1. P63/mmc Dy(0001) on F-43m AgI(110): ML-r²SCAN+rVV10 (remark: this method failed a lab check) work of separation (WoS) 1.78 J/m²
2. MoS2(0001) (P63/mmc)/La3TaO7(001) (Cmcm) interface: ML-r²SCAN+rVV10 (remark: this method failed a lab check) work of separation (WoS) 0.41 J/m²
3. Pt(100) (Fm-3m)/ScPd3(100) (Pm-3m) interface: ML-r²SCAN+rVV10 (remark: this method failed a lab check) work of separation (WoS) 4.71 J/m²
4. Fm-3m ThGe(100) on R-3m Sb2Te3(0001): ML-r²SCAN+rVV10 (remark: this method failed a lab check) work of separation (WoS) 0.70 J/m²
5. NaBr(100) (Fm-3m)/Pd(111) (Fm-3m) interface: ML-r²SCAN+rVV10 (remark: this method failed a lab check) work of separation (WoS) 0.89 J/m²
6. NiMnSb(100) (F-43m)/CdF2(110) (Fm-3m) interface: ML-r²SCAN+rVV10 (remark: this method failed a lab check) work of separation (WoS) 1.51 J/m²
7. TiCoSb(100) (F-43m)/SrTiO3(100) (Pm-3m) interface: ML-r²SCAN+rVV10 (remark: this method failed a lab check) work of separation (WoS) 1.74 J/m²
8. P4/nmm NdSF(001) on P-62m TaN(11-20): ML-r²SCAN+rVV10 (remark: this method failed a lab check) work of separation (WoS) 0.80 J/m²
9. F-43m ZnTe(110) on Fm-3m SnTe(110): ML-r²SCAN+rVV10 (remark: this method failed a lab check) work of separation (WoS) 0.56 J/m²
10. TiAl(110) (P4/mmm)/Cs2TeCl6(111) (Fm-3m) interface: ML-r²SCAN+rVV10 (remark: this method failed a lab check) work of separation (WoS) 0.88 J/m²
11. GaS(0001) (P63/mmc)/HgCdTe2(100) (P-4m2) [zincblende (110)] interface, fit 3: ML-r²SCAN+rVV10 (remark: this method failed a lab check) work of separation (WoS) 0.16 J/m²
12. In(101) (I4/mmm)/Pd(111) (Fm-3m) interface: ML-r²SCAN+rVV10 (remark: this method failed a lab check) work of separation (WoS) 3.14 J/m²
13. W(110) (Im-3m)/SnO2(101) (P42/mnm) interface: ML-r²SCAN+rVV10 (remark: this method failed a lab check) work of separation (WoS) 3.93 J/m²
14. LaN(100) (Fm-3m)/Ge(110) (Fd-3m) interface, fit 2: ML-r²SCAN+rVV10 (remark: this method failed a lab check) work of separation (WoS) 1.15 J/m²
15. Pt(111) (Fm-3m)/CdP2(100) (Pna21) interface: ML-r²SCAN+rVV10 (remark: this method failed a lab check) work of separation (WoS) 2.25 J/m²
16. OsP2(101) (Pnnm)/CuGaS2(101) (I-42d) interface: ML-r²SCAN+rVV10 (remark: this method failed a lab check) work of separation (WoS) 1.38 J/m²